P3CrO6 has an ML-estimated C33 of 66 GPa at room temperature.
Take the ML-estimated elastic stiffness constant C33 of BaYGe4N7 to be 309 GPa.